Estimates for ideal, clean interfaces

## film of Ca (100) on Nb (100)
ML-estimated r2SCAN+rVV10 results
work of separation (WoS): 1.71 J/m2